Calculated results with some random noise added

- c-Si, C on Si's site next to Te on Si's site: approximate HSE06 +1/0 ionization level above the VBM 0.5 eV
- α-quartz SiO2, Zr_Si-V_O pair: approximate HSE06 (remark: Zr_Si–v_O(+2) may not be converged) +2/0 charge-state transition energy above the VBM 3.29 eV
- 4H-SiC, Cl-on-C substitution in the first coordination shell of a vacancy left by a missing C atom: approximate HSE06 (remark: Cl_C–v_C(+4) may not be converged) +4/+3 charge-state transition energy above the VBM -0.32 eV
- ferroelectric orthorhombic HfO2, N atom occupying an O site: approximate HSE06 (remark: the host may rearrange around N_O(+5); N_O(+5) may not be converged) transition level above valence band (+5/+3) 1.16 eV
- α-Al2O3, complex of a single Al vacancy and a single Zn atom replacing Al at nearest-neighbour separation: approximate HSE06 (remark: Zn_Al–v_Al(+1) can rearrange into a lower defect; Zn_Al–v_Al(0) can rearrange into a lower defect; Zn_Al–v_Al can rearrange into a lower defect) +1/0 ionization level above the VBM 0.01 eV
- diamond, beryllium on the carbon site: approximate HSE06 0/-1 thermodynamic level (from VBM) 1.34 eV
- monoclinic Ga2O3, nearest-neighbor pair of C in place of one O atom and an Al atom occupying a Ga site: approximate HSE06 transition level above valence band (-1/-2) 4.2 eV
- InGaZnO4 in P2/m, hafnium on the indium site paired with a vacant zinc site, an ordered alloy: approximate HSE06 (remark: the host may rearrange around Hf_In–v_Zn(+2); a lower state of Hf_In–v_Zn(+2) may be missing; the host may rearrange around Hf_In–v_Zn(+1)) +2/+1 level, VBM-referenced 0.2 eV
- rhombohedral LaAlO3, first-neighbour pair formed by the N_O substitutional defect and a vacancy left by a missing Al atom: approximate HSE06 (remark: N_O–v_Al(+5) may not be converged; the host may rearrange around N_O–v_Al(+4)) location of ε(+5/+4) above the valence band edge 0.07 eV
- rock-salt MgO, Mg vacancy beside substitutional Ti on the Mg sublattice: approximate HSE06 thermodynamic charge transition level (+2/+1) from the valence band 0.22 eV
- monoclinic ZrO2, Ga-on-Zr substitution next to C substituting for O: approximate HSE06 (remark: the host may rearrange around C_O–Ga_Zr(+5); C_O–Ga_Zr(+5) may not be converged) location of ε(+5/+3) above the valence band edge 2.18 eV
- bulk hexagonal BN, C on B's site: approximate HSE06 0/-1 level relative to the VBM 5.58 eV
- wurtzite AlN, C on N's site next to Ca on Al's site: approximate HSE06 -1/-2 charge-state transition energy above the VBM 3.56 eV